Estimated by a model fitted to DFT

Crystal  Theory  Remark  W_sep [J/m2]
tetragonal Si3Ge(112) [diamond structure (110)]/orthorhombic Y3TaO7(100) stack  surrogate r2SCAN+rVV10  -  1.5
tetragonal Bi2O2Se(112)/tetragonal MnO2(100) stack  surrogate r2SCAN+rVV10  -  0.73
hexagonal Cd(0001)/tetragonal Bi2O2Te(112) stack  surrogate r2SCAN+rVV10  this method failed a lab check: work of separation  0.65
cubic ZrRu(110)/cubic TaC(100) stack  surrogate r2SCAN+rVV10  -  3.28
cubic LiBr(100)/cubic NaBr(110) stack  surrogate r2SCAN+rVV10  -  0.22
K(110) on NiGe(111) (MnP structure)  surrogate r2SCAN+rVV10  this method has passed no lab check, and failed one on pairs that react  1.2
Fd-3m ZrMo2(111) on Fm-3m LiF(100)  surrogate r2SCAN+rVV10  this method failed a lab check: work of separation  0.65
cubic MgTe2(110)/cubic SrZrO3(110) stack  surrogate r2SCAN+rVV10  -  0.94
I4/mcm Zr2Si(211) on Cmcm SrSn(010)  surrogate r2SCAN+rVV10  -  1.3
tetragonal CdZnTe2(100) [zincblende (110)]/CsCl-type TlCl(110) stack  surrogate r2SCAN+rVV10  -  0.29
tetragonal HfO2(100)/orthorhombic InPO4(010) stack  surrogate r2SCAN+rVV10  -  1.17
tetragonal AgLaOS(001)/hexagonal MnTe(10-10) stack  surrogate r2SCAN+rVV10  -  0.72
hexagonal NbAu2(10-10)/orthorhombic YGe3(001) stack  surrogate r2SCAN+rVV10  -  3.13
orthorhombic ScGe(001)/cubic MgAu(110) stack  surrogate r2SCAN+rVV10  -  1.63
hexagonal Ti3Se4(11-20)/fcc Cu(100) stack  surrogate r2SCAN+rVV10  -  1.18
tetragonal Zr2Si(101)/tetragonal SrAu2O4(112) stack  surrogate r2SCAN+rVV10  this method failed a lab check: work of separation  5.66
trigonal TiTe2(0001)/orthorhombic P(010) stack  surrogate r2SCAN+rVV10  this method failed a lab check: work of separation  0.3
Pd(111) on TiAl-ended Ti3AlN(111) (antiperovskite structure)  surrogate r2SCAN+rVV10  this method has passed no lab check, and failed one on pairs that react  5.26
hexagonal MoN(11-20)/hexagonal LiPd(10-11) stack  surrogate r2SCAN+rVV10  -  3.2
Pm-3n Nb3Pt(110) on R32 Ni3S2(01-12)  surrogate r2SCAN+rVV10  -  4.39
orthorhombic TiGe2(010)/B2 VTc(111) stack  surrogate r2SCAN+rVV10  -  4.32
cubic ScPt(111)/cubic AlP(110) stack  surrogate r2SCAN+rVV10  this method failed a lab check: work of separation  2
pyrite-type PdAs2(110)/cubic RbBr(110) stack  surrogate r2SCAN+rVV10  this method failed a lab check: work of separation  0.35
Pb(001)/SnO2(100)  surrogate r2SCAN+rVV10  this method failed a lab check: a work of adhesion's change between two substrates  0.69
Heusler Co2MnGe(110)/D03 Fe3Si(110) stack  surrogate r2SCAN+rVV10  -  5.03
R-3m Sb(0001) on F-43m InAs(110)  surrogate r2SCAN+rVV10  this method failed a lab check: work of separation  0.28
hexagonal TaSi2(10-10)/cubic ScN(100) stack  surrogate r2SCAN+rVV10  this method failed a lab check: work of separation  2.04
marcasite-type OsSb2(010)/monoclinic HgCdO2(010) stack  surrogate r2SCAN+rVV10  -  0.81
orthorhombic Nb2B3(010)/cubic InP(110) stack  surrogate r2SCAN+rVV10  this method failed a lab check: work of separation  2.57
rhombohedral PtTe(0001)/wurtz-stannite AgCd2GaS4(100) stack  surrogate r2SCAN+rVV10  this method failed a lab check: work of separation  0.38
AuCu3-type TmIn3(110)/fcc Ni(100) stack  surrogate r2SCAN+rVV10  -  2.99
hexagonal Hf(0001)/perovskite LaRhO3(110) stack  surrogate r2SCAN+rVV10  this method failed a lab check: work of separation  5.5